Machine-learning estimates, not calculations

molybdenite (molybdenum disulfide) in P6_3/mmc, No. 194, O-for-S substitution complexed with a Te-for-S substitution
functional: surrogate HSE06
binding energy (positive if they attract) (Fermi level at mid-gap): 0.15 eV

HfO2 in Pca21, Fe on Hf's site next to Sc on Hf's site
functional: surrogate HSE06
binding energy (positive if they attract) (Fe_Hf(0) + Sc_Hf(-1) → Fe_Hf–Sc_Hf(-1)): 0.11 eV

tetragonal strontium titanate, Al-for-Ti substitution complexed with an Y-for-Ti substitution
functional: ML-estimated HSE06
binding energy (positive if they attract) (Fermi level at the conduction band's bottom): -0.11 eV

cubic yttrium oxide, S-for-O substitution complexed with a Ti-for-Y substitution
functional: ML-HSE06
binding energy (positive if they attract) (Fermi level at the conduction band's bottom): 0.76 eV

InGaZnO4 in P2/m, Hf on Ga's site next to S on O's site, an ordered alloy
functional: ML-estimated HSE06
remark: shallow levels aren't counted
transition level above valence band (+5/+3): 0.27 eV

tungstenite (tungsten disulfide) in P6_3/mmc, No. 194, Hf-for-W substitution complexed with Cu in an interstitial position
functional: estimated HSE06
binding energy (positive if they attract) (Hf_W(-2) + Cu_i(+1) → Hf_W–Cu_i(-1)): 1.25 eV

Al2O3 in R-3c, Mn migration by the interstitial mechanism, corundum, charge +4
functional: estimated HSE06
migration barrier: 3.6 eV

monoclinic zirconia, P-for-O substitution complexed with a W-for-Zr substitution
functional: estimated HSE06
remark: shallow levels aren't counted
transition level below conduction band (+5/+1): 3.22 eV